Formula  Space group  System  Theory  Remark  Result
Ti5ZnGa4  P4/mmm  -  ML-DFT (r2SCAN)  -  predicted band gap 0.00 eV
amorphous antimony-tellurium-selenium (36 at.% Sb, 9 at.% Te and 55 at.% Se)  -  -  ML-r2SCAN+rVV10  a learned potential made the glass  per-atom formation energy -0.15 eV/atom
Sb  R-3m, no. 166  isolated Fe solute atom  ML-r2SCAN+rVV10  -  enthalpy of solution from the pure element 1.74 eV
Pd (110)–single-layer WSSe (S side down) interface  -  -  ML-r2SCAN+rVV10 with HSE06 band edges  this method failed a lab check  barrier height ΦBn 0.89 eV